Estimates, from a fitted model

Columns: ML-estimated E_g [eV]; ML-estimated highest optical phonon frequency [cm⁻¹]
Cs3Bi1.58Sb0.42Br9: 2.49 202
Li2ZrGeO5: 5.66 852
S0.9Br0.1N2: 3.10 1725
IrMgVO5: 1.25 879
Bi2Zr1.76Ce0.24O7: 3.16 762
LaH2F: 3.02 1216
nickel manganese oxide Ni0.35Mn2.65O4: 1.91 664
KI0.98Cl0.02: 6.07 109
Ba5Tl6Sn3As2S17: 2.16 389
Si0.95Ge0.05C: 2.82 886
barium magnesium zinc phosphide BaMgZnP2: 1.53 331
bismuth gallium silver telluride Bi2Ga3AgTe2: 0.27 218
Ba5GeCl6O4: 4.73 590
strontium tin europium oxide SrSnEuO4: 2.56 637
AgSnAsSe5: 1.38 264
Sr0.75Ca0.25NbNO2: 2.11 847